A machine-learned model estimated all of the following values to approximate the stated functional; they are not calculations or measurements. Some random noise has been added.

Estimated HSE06 | an interstitial Au atom in the first coordination shell of Nb substituting for B in BAs | association energy (energy released on pairing, with all species neutral) | 4.3 eV
For substitutional Au on the Si site and the Ga_Si substitutional defect side by side in Si (Fd-3m) (remark: all defects neutral), the estimated HSE06 pairwise binding energy is about 0.5 eV.
The estimated r2SCAN value of the interface segregation energy (lowest-energy interface site minus semiconductor bulk site) for an extra Cl atom between lattice sites sitting between the CuS2 film and the Si(110) surface (remark: an idealized interface) is -3.8 eV.
For Sc at a site normally held by Ge as a nearest neighbour of substitutional Ba on the Ge site in SiGe, the neutral-pair binding energy (positive when the pair is more stable than its separate neutral parts) at the estimated HSE06 level of theory is about 1.8 eV.
The estimated HSE06 functional places the neutral complex binding energy for HfSiO4 containing vanadium substituting for Si and interstitial H as nearest neighbours at 1.1 eV.
Estimated dopant segregation energy (best interface site relative to the semiconductor interior, negative if the interface is preferred) for S at a site normally held by Si at the SiGe(001) face beneath a layer of NiGe (MnP type) (remark: an idealized interface) (estimated r2SCAN): -2.4 eV.
